Values estimated by a neural network for known or invented materials (not simulated directly)

Calculations on the PrAlO3(10-11)/TaAlO4(110) (I4_1/amd) heterojunction with ML-r2SCAN+rVV10 with HSE06 band edges (remark: 4f levels left out) yield a band offset VBM(film) − VBM(substrate) of 0.07 eV.
Calculations on the thallium radium oxide Tl2Ra3O6 (I4/mmm) with ML-r²SCAN yield a modulus of elasticity in shear of 31.9 GPa.
Calculations on an AlxGa1−xAs (x = 0.6875)/Si1−xGex (x = 0.34375) heterostructure on GaAs(110) with ML-HSE06 + spin-orbit coupling (remark: this method failed a lab check) yield a band offset CBM(second layer) − CBM(first layer) of -0.41 eV.
With ML-r2SCAN with HSE06 band edges, we obtain for the interface between GdSi2 and ZnO(000-1) (remark: this method failed a lab check; 4f levels left out) a Schottky barrier height for electrons of -0.02 eV.
With ML-r²SCAN, we obtain for the cesium titanium hydride CsTiH4 (C2/c) a formation enthalpy of -0.36 eV per atom.
With ML-r2SCAN+rVV10, we obtain for intermetallic LaZn3(10-10) surface (P6_3/mmc) a surface energy σ of 1.10 J/m2.
With ML-r²SCAN, we obtain for SnZr3O8 (P-1) a clamped-ion dielectric permittivity ε(∞) of 4.69.
Calculations on Ga12Si4C13 (P6_3mc) (temperature: 300) with ML-r2SCAN+rVV10 yield an average lattice thermal conductivity κL at 300 K without isotope scattering (Boltzmann transport equation, r2SCAN) of 30.6 W m-1 K-1.
Calculations on Zn3Cd2Ga2HgSe9 (P-1) (temperature: 300) with ML-r²SCAN yield an average lattice thermal conductivity κL at 300 K without isotope scattering (Boltzmann transport equation, r2SCAN) of 1.82 W m-1 K-1.
Calculations on intermetallic Ra4ThHg5 (P4/mmm) with ML-PBEsol + spin-orbit coupling yield an electrical resistivity at 300 K of 66 μΩ·cm.
With ML-r2SCAN with HSE06 band edges, we obtain for HfGa2 on Si(001), with segregated Ca (remark: this method failed a lab check) a Schottky barrier height for electrons of 0.20 eV.
Calculations on In in Cu at 500 K with ML-r²SCAN yield a ΔG_seg at grain boundaries of -0.56 eV.
With ML-r²SCAN, we obtain for YC (Cmcm) (remark: without LO-TO splitting) a highest-frequency Γ mode without LO–TO splitting of 1106 1/cm.
Calculations on the amorphous HfO2–largely disordered W3Cd interface, interfacial oxygen 2 nm⁻² with ML-r²SCAN (remark: a learned potential made the glass) yield an ideal work of separation with unrelaxed surfaces of 2.80 J/m2.
Calculations on the amorphous HfO2–Pt3Tl interface, interfacial oxygen 4.5 nm⁻² with ML-r²SCAN (remark: a learned potential made the glass) yield an ideal work of separation with unrelaxed surfaces of 2.21 J/m2.
Calculations on K on Ba's site in BaZn(BO3)F (P-6) (in the growth that favours it most) with ML-r2SCAN with HSE06 band edges (remark: further charges may be stable) yield a midgap formation energy of 0.07 eV.
Calculations on the rubidium silver neptunium sulfide Rb2AgNpS4 (Pccm) with ML-r2SCAN+rVV10 yield a hole mass of 2.24 m_0.
With ML-r²SCAN, we obtain for a dilute Ir dopant in Ge (Fm-3m) a solution energy relative to the elemental solute of -0.10 eV.
Calculations on an In0.375Ga0.625As0.8125Sb0.1875/AlP1−xSbx (x = 0.6875) heterostructure on AlAs(001) with ML-HSE06 + spin-orbit coupling (remark: this method failed a lab check) yield a band offset CBM(second layer) − CBM(first layer) of 0.26 eV.
With ML-r²SCAN, we obtain for the nickel ruthenium arsenide NiRuAs6 (C2/m) an electrical resistivity at 300 K of 68 μΩ·cm.
Calculations on a Na2O(111)/RuO2(100) stack with ML-r2SCAN+rVV10 (remark: this method failed a lab check) yield a work per unit area to separate the interface into two free surfaces of 0.66 J/m2.
Calculations on amorphous Fe37Nb31Si18Zr14 oxide with ML-r2SCAN+rVV10 (remark: a learned potential made the glass) yield a mass density of 4.37 g/cm³.
Calculations on Ti3As5Se (Pmmn) with ML-r²SCAN yield an estimated bandgap energy of 0.00 eV.
Calculations on Zn2TeO (Cm) with ML-HSEsol (remark: without LO-TO splitting) yield a highest-frequency Γ mode without LO–TO splitting of 472 1/cm.
Calculations on LiBSe2 (Pna2_1) with ML-r²SCAN yield a modulus of elasticity in shear of 32.0 GPa.
With ML-r²SCAN, we obtain for Sc(TeO3)F (Pnna) an average lattice thermal conductivity κL at 300 K without isotope scattering (Boltzmann transport equation, r2SCAN) of 2.49 W m-1 K-1.
With ML-r²SCAN, we obtain for Al0.49Si0.43La0.08O1.715 glass (remark: a learned potential made the glass) an estimated band gap (tail states included) of 4.27 eV.
With ML-r2SCAN+rVV10, we obtain for Zr0.52Te0.48O2 glass (remark: a learned potential made the glass) a formation energy relative to the pure elements of -2.42 eV per atom.
With ML-r2SCAN+rVV10 with HSE06 band edges, we obtain for the AlPO4(10-10)/Sr2In2O5(100) heterojunction a band offset VBM(film) − VBM(substrate) of -4.45 eV.
With ML-r2SCAN+U, we obtain for the nickel molybdenum oxide NiMoO4 (C2/m) a formation enthalpy of -1.73 eV per atom.
With ML-r2SCAN+rVV10, we obtain for HfLaOxNy glass (Hf:La = 85:15, O:N = 75:25) (remark: a learned potential made the glass) a tensile modulus of 141 GPa.
Calculations on MgIn3As3Te (Pca2_1) with ML-HSE06 yield a formation enthalpy of -0.50 eV per atom.